Q: What does ML-r2SCAN with HSE06 band edges give for Cl on the Se site in Cu2In2SeS3 [#5] (in the growth that favours it most) (remark: further charges may be stable)?
A: The formation energy with Fermi level in mid gap is 0.38 eV.